The numbers that follow are not calculations or measurements: all are machine-learned estimates of what the specified method would give. Some random noise has been added.

This section concerns a defect pair in silicon with W at an interstitial site next to an interstitial Fe atom, whose neutral-pair binding energy in ML-HSE06 is about 1.3 eV.
Turning to H on the O sublattice immediately neighbouring one F atom in an interstitial position in SnO2, the ML-HSE06 association energy (energy released on pairing, with all species neutral) amounts to 2.56 eV.
For the nearest-neighbour configuration of Cu on the Hf sublattice and substitutional Te on the O site in polar orthorhombic HfO2, the neutral-pair binding energy (positive when the pair is more stable than its separate neutral parts) expected from ML-HSE06 is about 3.8 eV.
Checked the ML-r2SCAN work of separation after relaxation for rock salt-type TiC(001) covered first with a sheet density of 1.0e15 B atoms per cm² and then with Tl(0001) (remark: not checked against measurements) and got 1.2 J/m².
With exchange and correlation described by ML-r2SCAN, the segregation energy per atom (most stable interface position minus a position inside the semiconductor) for the ZrCr2/Si(001) heterointerface hosting an extra Li atom between lattice sites (remark: an idealized interface) is -0.7 eV.
The short answer is that the ML-r2SCAN interface segregation energy (referenced to the dopant inside the semiconductor, negative if the best interface site attracts it) for a single Mg atom replacing Si at the interface of BaSi6 on Si(001) (remark: an idealized interface) is -2.86 eV.
For an overlayer of Ni(111) on fluorite-type BaF2(111) with Mn at a coverage of 0.38 ML at the buried interface (remark: not checked against measurements), the relaxed adhesion energy (work per area to split the interface, minimized over which surface keeps the impurity) at the ML-r2SCAN level of theory is 0.92 J/m².
The ML-r2SCAN value of the segregation energy (minimum dopant energy over interface sites minus its energy within the semiconductor) for Ta at an interstitial site at the plane of contact between amorphous Hf0.7Ga0.3O1.85 and SiGe3(001) (remark: an idealized interface; a learned potential made the glass) is -5.0 eV.
